Estimates for ideal, clean interfaces

With surrogate r2SCAN+rVV10, we obtain for W(110) on a fluorite-type BaF2(111) substrate (remark: this method failed a lab check: a work of adhesion's change between two substrates) a W_sep of 0.73 J m⁻².

Calculations on a film of R-3m B6As(10-11) on Imma Zn2SnO4(010) [spinel (110)] with surrogate r2SCAN+rVV10 yield a W_sep of 3.41 J m⁻².

Calculations on a film of Fd-3m LiGa(110) on Ama2 Sr2GeSe4(100) with surrogate r2SCAN+rVV10 (remark: this method failed a lab check: work of separation) yield a W_sep of 0.76 J m⁻².

With surrogate r2SCAN+rVV10, we obtain for a film of Pm-3m TbHg(100) on F-43m TbNiSb(110) (remark: this method failed a lab check: work of separation) a W_sep of 2.08 J m⁻².

Calculations on Fm-3m ThO2(111) on P63/mmc ScAl3C3(0001) with surrogate r2SCAN+rVV10 yield a W_sep of 1.17 J m⁻².

Calculations on a film of Cmcm KCuO2(110) on Pm-3m PbTiO3(110) with surrogate r2SCAN+rVV10 yield a W_sep of 0.68 J m⁻².

Calculations on P6222 TaGe2(10-11) on Cmcm ZrSi2(010) with surrogate r2SCAN+rVV10 yield a W_sep of 3.16 J m⁻².

With surrogate r2SCAN+rVV10, we obtain for a film of Fm-3m Co2MnAl(100) on P-3m1 SnSe2(0001) (remark: this method failed a lab check: work of separation) a W_sep of 2.45 J m⁻².

With surrogate r2SCAN+rVV10, we obtain for a film of Fm-3m LaN(100) on Pca2_1 PtGeSe(010) a W_sep of 0.93 J m⁻².

Calculations on a film of P6_322 Ni3N(0001) on Fm-3m HfO2(111) with surrogate r2SCAN+rVV10 (remark: this method failed a lab check: work of separation) yield a W_sep of 1.58 J m⁻².

With surrogate r2SCAN+rVV10, we obtain for a film of P4/mmm MnIr(110) on Pm-3m VRh3(111) a W_sep of 4.88 J m⁻².

Calculations on a film of Cmcm Al2TiO5(010) on Fm-3m K2SnCl6(110) with surrogate r2SCAN+rVV10 yield a W_sep of 0.57 J m⁻².

With surrogate r2SCAN+rVV10, we obtain for a film of Cmcm Pd3Te2(010) on Pbcm PbO(100) (remark: this method failed a lab check: work of separation) a W_sep of 0.63 J m⁻².

Calculations on CoAl(110) on an anti-anatase-type Mo2N(100) substrate with surrogate r2SCAN+rVV10 (remark: this method has passed no lab check, and failed one on pairs that react) yield a W_sep of 3.49 J m⁻².

With surrogate r2SCAN+rVV10, we obtain for Y(0001) on SiO2(110) (rutile structure) (remark: this method failed a lab check: a work of adhesion's change between two substrates) a W_sep of 2.08 J m⁻².

Calculations on Rh(111) on a rock salt-type ZrC(110) substrate with surrogate r2SCAN+rVV10 (remark: this method has passed no lab check, and failed one on pairs that react) yield a W_sep of 4.96 J m⁻².

Calculations on a film of P2_1/c MoO2(010) on Fm-3m CoSi2(111) with surrogate r2SCAN+rVV10 yield a W_sep of 1.7 J m⁻².

Calculations on Fm-3m Rh2P(111) on I41/a SrZnF4(112) with surrogate r2SCAN+rVV10 (remark: this method failed a lab check: work of separation) yield a W_sep of 0.73 J m⁻².

Calculations on a film of C2/m Gd3BiO3(100) on Pm-3m SrTiO3(100) with surrogate r2SCAN+rVV10 yield a W_sep of 1.83 J m⁻².

Calculations on a film of I4mm BaSrTi2O6(100) [perovskite (110)] on Ia-3 Pr2O3(110) with surrogate r2SCAN+rVV10 yield a W_sep of 1.72 J m⁻².

Calculations on a film of I4/mcm Ta2Si(101) on Pm-3m LuPd(100) with surrogate r2SCAN+rVV10 yield a W_sep of 3.26 J m⁻².

Calculations on a film of P6_3/mmc Sm(0001) on Pbcm PbO(100) with surrogate r2SCAN+rVV10 (remark: this method failed a lab check: work of separation) yield a W_sep of 0.93 J m⁻².

With surrogate r2SCAN+rVV10, we obtain for a film of I4_1/amd Mo2N(101) on P6_3/mmc Ta2GaC(0001) a W_sep of 4.83 J m⁻².

Calculations on a film of C2/m Ni3Sn4(100) on Fm-3m TbAs(100) with surrogate r2SCAN+rVV10 yield a W_sep of 1.81 J m⁻².

Calculations on a film of Cmcm VB(001) on Pnma ZrPtGe(101) with surrogate r2SCAN+rVV10 yield a W_sep of 3.97 J m⁻².

With surrogate r2SCAN+rVV10, we obtain for Pm-3m VTc(110) on Pa-3 CuS2(110) a W_sep of 3.5 J m⁻².

Calculations on a film of P6_3/mmc Tc(0001) on I4/mmm Ba4Sb2O(101) with surrogate r2SCAN+rVV10 (remark: this method failed a lab check: work of separation) yield a W_sep of 1.55 J m⁻².

With surrogate r2SCAN+rVV10, we obtain for a film of Fm-3m Ni(110) on Pca2_1 PtGeSe(100) (remark: this method failed a lab check: work of separation) a W_sep of 2.6 J m⁻².

With surrogate r2SCAN+rVV10, we obtain for Pm-3m SrHg(111) on P-6m2 WC(11-20) a W_sep of 2.52 J m⁻².

Calculations on Cd(0001) on a GeO2(100) (rutile type) substrate with surrogate r2SCAN+rVV10 (remark: this method failed a lab check: a work of adhesion's change between two substrates) yield a W_sep of 0.53 J m⁻².

With surrogate r2SCAN+rVV10, we obtain for I4/mmm TiGa3(112) on Pnma Ru2Si(001) a W_sep of 3.66 J m⁻².

With surrogate r2SCAN+rVV10, we obtain for Ti(0001) on a calcium hexaboride-type LaB6(111) substrate (remark: this method has passed no lab check, and failed one on pairs that react) a W_sep of 3.51 J m⁻².